Machine-learning estimates, not calculations

{"formula": "α-Al2O3", "sg": "R-3c", "case": "interstitial Cu next to interstitial H", "xc": "ML-predicted HSE06", "remark": "shallow levels aren't counted", "(+3/+2) level measured from the valence band maximum [eV]": 2.17}
{"formula": "wurtzite AlN", "case": "As_N substitutional defect next to an empty N lattice site", "xc": "surrogate HSE06", "binding energy of the pair in charge state +1 [eV]": 0.6}
{"formula": "zinc-blende BAs", "case": "Ca_B-Re_B pair", "xc": "ML-estimated HSE06", "remark": "shallow levels aren't counted", "thermodynamic charge transition level (+1/0) from the valence band [eV]": 0.96}
{"formula": "cubic Sc2O3", "sg": "Ia-3", "case": "complex of Sc substituting for O and substitutional Se on the O sublattice", "xc": "ML-HSE06", "remark": "shallow levels aren't counted", "+7/+5 ionization level above the VBM [eV]": 0.71}
{"formula": "zircon, ZrSiO4", "case": "In in place of one Zr atom paired with a Li_Zr substitution", "xc": "ML-estimated HSE06", "binding energy (positive if they attract) (between neutral defects) [eV]": 0.67}
{"formula": "quartz (SiO2)", "sg": "P3221", "case": "vacancy of Si next to interstitial N", "xc": "ML-predicted HSE06", "remark": "shallow levels aren't counted", "location of ε(0/-1) above the valence band edge [eV]": 3.15}
{"formula": "wurtzite ZnO", "case": "Li_Zn-P_O pair", "xc": "ML-estimated HSE06", "binding energy (attraction positive) for Li_Zn(0) + P_O(+3) + 2 h⁺ → Li_Zn–P_O(+5) [eV]": 4.21}
{"formula": "β-Ga2O3", "case": "single Fe atom replacing Ga in the first coordination shell of Br occupying one O site", "xc": "ML-HSE06", "pair binding energy for a Fermi level at the host's own trapped hole's level [eV]": -0.35}